# Properties predicted by machine learning

1. Ge covered by a-Mg0.7Si0.3O1.3: ML-r2SCAN with hybrid band edges (remark: a learned potential made the glass; this method failed a lab check) electron barrier 3.09 eV
2. orthorhombic Ca3Al2N4 (Pnnm), migration of the aluminum interstitial, ion charge: 2, path: the easiest: ML-HSE06 on a learned potential's paths migration barrier 1.04 eV
3. Ti3Sb deposited on Ga2AsP(001): ML-r2SCAN with HSE06 band edges (remark: this method failed a lab check) electron barrier 0.95 eV
4. orthorhombic Sr3Sn2O7(100)/rhombohedral CaCN2(11-20) heterojunction: ML-r2SCAN+rVV10 with HSE06 band edges valence offset (film less substrate) -1.07 eV
5. cubic ScAs(100) contact to rock-salt MgO(100): ML-r2SCAN+rVV10 with HSE06 band edges (remark: this method failed a lab check) electron barrier 3.49 eV
6. orthorhombic CsLaBeS3 (Cmcm): ML-DFT-r2SCAN hole mass 1.59 m_e
7. tetragonal Li2SnN2 (I4/mmm), nitrogen vacancy: ML-DFT-HSE06 (remark: further charges may be stable) transition level above valence band (+1/0) 2.06 eV
8. FeGe deposited on Si(111): ML-r2SCAN with HSE06 band edges (remark: this method failed a lab check) electron barrier 0.44 eV